Approximate values from a learned model for materials that may not exist (not simulated directly).

With ML-HSE06, we obtain for rhombohedral CaMgAsI in #166 an estimated electronic band gap of 2.61 eV.